{"formula": "trigermanium tetranitride", "sg": "P-43m", "xc": "ML-r²SCAN, quasi-harmonic to first order", "r²SCAN orientation-averaged coefficient of linear thermal expansion at 300 K [ppm/°C]": 3}
{"formula": "K3Ge(OH)Mo3·H2O", "sg": "P-1", "case": "missing potassium atom", "xc": "ML-r²SCAN with HSE06 band edges", "remark": "further charges may be stable", "(0/1-) acceptor level above the valence band [eV]": 0.3}
{"formula": "ZnTe (110) contacted by Ta2AlC", "xc": "ML-r²SCAN", "interface energy per unit area [J m⁻²]": 0.9}
{"formula": "H solute in Ag at 550 K", "xc": "ML-r²SCAN", "intergranular segregation free energy [eV]": 0.0}
{"formula": "LaMg3Te3As5", "sg": "P21/m", "xc": "ML-r²SCAN", "remark": "without LO-TO splitting", "top zone-centre optical mode [1/cm]": 296}
{"formula": "LaGaO3/YGaxLu1−xO3 (x = 0.25) heterojunction, strained to K0.5Ag0.5TaO3 (001)", "xc": "an ML model of a dielectric-dependent hybrid + spin-orbit coupling", "remark": "this method failed a lab check", "conduction-band edge of the second layer above that of the first layer [eV]": 0.8}
{"formula": "Cs2Rb3NaSn3F18", "sg": "C2/c", "xc": "ML-HSE", "predicted bandgap [eV]": 7.4}
{"formula": "Sn-terminated SrSnO3 (010)/Pt3Sn (111) interface", "xc": "ML-r²SCAN+rVV10 with HSE06 band edges", "n-type SBH [eV]": 1.5}
{"formula": "La3Hf9Ge10", "sg": "R-3", "case": "Ge and Hf on each other's sites, charge: 0", "xc": "ML-r²SCAN", "formation energy of a close antisite pair [eV]": 3.9}
{"formula": "amorphous In36Te37Se27", "xc": "ML-r²SCAN with HSE06's shift", "remark": "a learned potential made the glass; this method failed a lab check", "predicted Tauc gap [eV]": 1.0}
{"formula": "Er on GaN(10-10)", "xc": "ML-r²SCAN with HSE06 band edges", "remark": "this method failed a lab check; 4f levels left out", "n-type SBH [eV]": 0.7}
{"formula": "amorphous Sb47Se32Ga21", "xc": "ML-r²SCAN+rVV10", "remark": "a learned potential made the glass", "ρ [g cm⁻³]": 5.5}
{"formula": "a-HfScOx (Hf:Sc = 61:39)", "xc": "ML-r²SCAN", "remark": "a learned potential made the glass", "static k value": 20}
{"formula": "FeH2Rh2O5", "sg": "C2/c", "xc": "ML-HSE06, on the structure from r²SCAN+U", "ε∞ (HSE06)": 6.5}
{"formula": "potassium bisulfide", "sg": "P21/m", "xc": "ML-r²SCAN+rVV10", "remark": "without LO-TO splitting", "top zone-centre optical mode [1/cm]": 2763}
{"formula": "scandium trialuminide", "sg": "Pm-3m", "case": "paired Al-on-Sc and Sc-on-Al antisites, charge: 0", "xc": "ML-r²SCAN", "formation energy of a close antisite pair [eV]": 3.0}
{"formula": "SrHfxSn1−xO3 (x = 0.5)/NaSbO3 heterojunction, strained to SrHf0.5Ge0.5O3 (001)", "xc": "an ML model of a dielectric-dependent hybrid + spin-orbit coupling", "remark": "this method failed a lab check", "valence-band edge of the first layer above that of the second layer [eV]": 0.1}
{"formula": "MgS0.375Se0.625/AlSb on InP(001)", "xc": "ML-HSE06 + spin-orbit coupling", "remark": "this method failed a lab check", "conduction-band edge of the second layer above that of the first layer [eV]": 0.1}
{"formula": "Sc2ZrC2", "sg": "R-3m", "xc": "ML-r²SCAN", "E_f [eV/atom]": -0.8}
{"formula": "Na3K(N2O4)2", "sg": "P1", "xc": "ML-r²SCAN+rVV10", "shear modulus μ [GPa]": 12}
{"formula": "barium bismuth oxide", "sg": "C2/m", "xc": "ML-GW (G₀W₀@HSE06)", "predicted bandgap [eV]": 1.0}
{"formula": "a-HfTaScOx (Hf:Ta:Sc = 61:24:15)", "xc": "ML-r²SCAN", "remark": "a learned potential made the glass", "static k value": 19}
{"formula": "In0.5625Al0.4375As0.6875P0.3125/Ge heterojunction, strained to GaAs (001)", "xc": "ML-HSE06 + spin-orbit coupling", "remark": "this method failed a lab check", "conduction-band edge of the second layer above that of the first layer [eV]": -0.2}
{"formula": "La2Pt4AuSn3", "sg": "P-4m2", "case": "(113)-oriented surface", "xc": "ML-RPBE", "ΔE_H (RPBE) [eV]": -0.2}
{"formula": "amorphous Te70Hf13Zn12Ba5 oxide", "xc": "ML-r²SCAN+rVV10", "remark": "a learned potential made the glass", "ρ [g cm⁻³]": 5.9}
{"formula": "RbAl(WO4)2", "sg": "P-3m1", "xc": "ML-r²SCAN", "mh* [mₑ]": 3.1}
{"formula": "Na6I5Cl", "sg": "C2/m", "xc": "ML-r²SCAN+rVV10", "mh* [mₑ]": 1.7}
{"formula": "KTaO3/LaScxLu1−xO3 (x = 0.75) heterojunction, strained to BaTiO3 (001)", "xc": "an ML model of a dielectric-dependent hybrid + spin-orbit coupling", "remark": "this method failed a lab check", "valence-band edge of the first layer above that of the second layer [eV]": -0.4}
{"formula": "LiSb(AsO4)2", "sg": "C2/m", "xc": "ML-r²SCAN", "ε∞ (r2SCAN)": 3.2}
{"formula": "SrBaFe(PO4)2", "sg": "P-1", "xc": "ML-r²SCAN+U", "shear modulus μ [GPa]": 30}
{"formula": "C2/m BaBiO3 (111)/Ia-3d Y3Al5O12 (110) heterointerface", "xc": "ML-r²SCAN+rVV10 with HSE06 band edges", "valence-band edge of the film above that of the substrate [eV]": 1.9}
{"formula": "Si (100) contacted by Mo2C, with segregated Zn", "xc": "ML-r²SCAN with HSE06 band edges", "remark": "this method failed a lab check", "n-type SBH [eV]": 0.5}